According to ML-r2SCAN, Nb3In on Ga2AsP(001) has an interface energy E_int of 0.31 J m-2.
At the ML-r2SCAN level, a Rh3Te2/AlGaN2 (0001) stack shows an interface energy E_int of 1.59 J m-2.
According to ML-r2SCAN, a ScPd2Ga/Si (110) stack, with segregated Ga has an interface energy E_int of 0.48 J m-2.
According to ML-r2SCAN, HfSi2 on 6H-SiC(000-1) has an interface energy E_int of 1.72 J m-2.
According to ML-r2SCAN, an Ag3Sb/CdSe (0001) stack has an interface energy E_int of 0.35 J m-2.
At the ML-r2SCAN level, RuB2 on β-Ga2O3(-201) shows an interface energy E_int of 0.73 J m-2.
At the ML-r2SCAN level, NbSi2 on ZnO(000-1) shows an interface energy E_int of -0.05 J m-2.
At the ML-r2SCAN level, a Mo2B/AlGaN2 (10-10) stack shows an interface energy E_int of 2.38 J m-2.
At the ML-r2SCAN level, a ZrPd3/6H-SiC (0001) stack shows an interface energy E_int of 1.55 J m-2.
According to ML-r2SCAN, an YGa6/InP (001) stack has an interface energy E_int of -0.11 J m-2.
At the ML-r2SCAN level, a WNi4/GaAs (001) stack shows an interface energy E_int of 0.91 J m-2.
According to ML-r2SCAN, Rh3Te2 on CdS(0001) has an interface energy E_int of 0.52 J m-2.
At the ML-r2SCAN level, a ScRh3/InP (001) stack shows an interface energy E_int of -0.60 J m-2.
At the ML-r2SCAN level, a PdGa5/4H-SiC (000-1) stack shows an interface energy E_int of 1.36 J m-2.
According to ML-r2SCAN, a Zr2Ni/GaN (0001) stack has an interface energy E_int of -1.89 J m-2.
At the ML-r2SCAN level, a Ti2AlN/Ge (001) stack shows an interface energy E_int of -0.28 J m-2.
At the ML-r2SCAN level, a CaSi/ZnTe (001) stack shows an interface energy E_int of -0.85 J m-2.
At the ML-r2SCAN level, TiSb2 on 3C-SiC(110) shows an interface energy E_int of 2.22 J m-2.
According to ML-r2SCAN, a Zr3Cu4Si2/AlGaSb2 (001) stack has an interface energy E_int of 0.65 J m-2.
At the ML-r2SCAN level, a Cu3Se2/GaN (000-1) stack shows an interface energy E_int of 1.33 J m-2.
According to ML-r2SCAN, a La/ZnO (0001) stack has an interface energy E_int of -7.06 J m-2.
According to ML-r2SCAN, a CuAl/ZnO (10-10) stack has an interface energy E_int of -1.97 J m-2.
According to ML-r2SCAN, RhSb on AlGaAs2(001) has an interface energy E_int of 0.87 J m-2.
According to ML-r2SCAN, a Zr/AlAs (001) stack has an interface energy E_int of -0.74 J m-2.